Estimated by a model fitted to DFT

cubic In2O3, Hf on In's site next to interstitial K | ML-estimated HSE06 | binding energy in the neutral charge state -0.29 eV
alpha-Al2O3 (R-3c), Y at a site normally held by Al paired with substitutional P on the O site at nearest-neighbour distance | surrogate HSE06 (remark: shallow levels aren't counted) | ε(+1/0) − E_V 3.02 eV
β-Ga2O3, Si_O substitutional defect paired with Li substituting for Ga at nearest-neighbour distance | surrogate HSE06 | binding energy for all-neutral constituents 4.67 eV
wurtzite BeO (P63mc), P on O's site next to interstitial C | estimated HSE06 (remark: shallow levels aren't counted) | ε(+5/+4) referenced to the valence band edge 0.06 eV